Q: What does ML-r2SCAN on a learned potential's paths give for O_i migration in Ba2CrNbO6 [No. 194] (path: the easiest)?
A: The migration barrier is 0.85 eV.

Task: estimate the ML-r2SCAN meta-GGA result for a neutral vacancy on the N sublattice in FeN [No. 136] (in the nitrogen-rich limit).
Answer: formation energy 1.72 eV

Q: What does ML-r2SCAN meta-GGA give for Pb3Hf2TiO12 [No. 13]?
A: The electronic permittivity by r2SCAN is 5.83.

Task: estimate the ML-r2SCAN meta-GGA result for NaEr(SO4)2 [No. 163].
Answer: formation energy -2.25 eV per atom